Estimated by a model fitted to DFT

Pa(110)/TaO$_{2}$(100) junction / ML-predicted r2SCAN+rVV10 / work of interfacial separation: 3.1 J m-2
P63/mmc ZrNi3(10-11) on Fm-3m Ni(100) / ML-predicted r2SCAN+rVV10 / work of interfacial separation: 4.3 J m-2
LaRu$_{2}$(110)/Bi$_{2}$In$_{4}$S$_{9}$(100) junction / ML-predicted r2SCAN+rVV10 (remark: this method failed a lab check: work of separation) / work of interfacial separation: 1.6 J m-2
NiSb$_{2}$(010)/Sr$_{2}$Ge(100) junction / ML-predicted r2SCAN+rVV10 (remark: this method failed a lab check: work of separation) / work of interfacial separation: 1.5 J m-2
Sr$_{2}$NI(0001)/SrY$_{2}$O$_{4}$(100) junction / ML-predicted r2SCAN+rVV10 / work of interfacial separation: 0.2 J m-2
HfC(100)/SrCaSn(100) junction / ML-predicted r2SCAN+rVV10 (remark: this method failed a lab check: work of separation) / work of interfacial separation: 0.9 J m-2
TiAlN$_{2}$(001) [rock salt (100)]/Nd$_{2}$S$_{3}$(101) junction / ML-predicted r2SCAN+rVV10 (remark: this method failed a lab check: work of separation) / work of interfacial separation: 1 J m-2
Ca(001) on BaO-ended BaSnO3(001) (cubic perovskite structure) / ML-predicted r2SCAN+rVV10 (remark: this method failed a lab check: a work of adhesion's change between two substrates) / work of separation (WoS): 1 J m-2
HfSiS(001)/ThGe(100) junction / ML-predicted r2SCAN+rVV10 / work of interfacial separation: 0.7 J m-2
Rh(110)/PbF$_{2}$(110) junction / ML-predicted r2SCAN+rVV10 (remark: this method failed a lab check: work of separation) / work of interfacial separation: 0.9 J m-2
I4/mmm Sr4P2O(101) on R-3c RhF3(01-12) / ML-predicted r2SCAN+rVV10 / work of interfacial separation: 2.5 J m-2
Pm-3m ThRh3(111) on P63/mmc Ti2GaN(0001) / ML-predicted r2SCAN+rVV10 / work of interfacial separation: 5.2 J m-2
DyH$_{2}$(111)/ZnO(0001)A junction / ML-predicted r2SCAN+rVV10 (remark: this method failed a lab check: work of separation) / work of interfacial separation: 2.8 J m-2
Au(001) deposited on NiSi$_{2}$(111) (fluorite type) / ML-predicted r2SCAN+rVV10 (remark: this method has passed no lab check, and failed one on pairs that react) / work of separation (WoS): 2.5 J m-2
SiC(100) (F$\bar{4}$3m)/KCl(110) junction / ML-predicted r2SCAN+rVV10 / work of interfacial separation: 0.6 J m-2
Cs$_{2}$HgO$_{2}$(001)/BP(100) junction / ML-predicted r2SCAN+rVV10 / work of interfacial separation: 0.5 J m-2
HgIn(10$\bar{1}$4)/cubic ZrO$_{2}$(111) junction / ML-predicted r2SCAN+rVV10 (remark: this method failed a lab check: work of separation) / work of interfacial separation: 0.6 J m-2
ScSb(100)/Ag(110) junction / ML-predicted r2SCAN+rVV10 / work of interfacial separation: 1.4 J m-2
AgIn$_{5}$Se$_{8}$(001)/KrF$_{2}$(101) junction / ML-predicted r2SCAN+rVV10 / work of interfacial separation: 0.2 J m-2
P6/mmm LaZn5(11-21) on Fd-3m SrPd2(111) / ML-predicted r2SCAN+rVV10 / work of interfacial separation: 2.1 J m-2
Ni$_{3}$S$_{2}$(21$\bar{3}$1)/Zr$_{5}$Al$_{3}$C(10$\bar{1}$1) junction / ML-predicted r2SCAN+rVV10 / work of interfacial separation: 3 J m-2
Ba$_{2}$ZnSb$_{2}$(010)/Ba$_{2}$ZrS$_{4}$(001) junction / ML-predicted r2SCAN+rVV10 / work of interfacial separation: 0.9 J m-2
SrMg(111)/Pd(111) junction / ML-predicted r2SCAN+rVV10 / work of interfacial separation: 3.4 J m-2
P63/mmc GaSe(0001) on P63mc ZnO(0001)B / ML-predicted r2SCAN+rVV10 / work of interfacial separation: 0.6 J m-2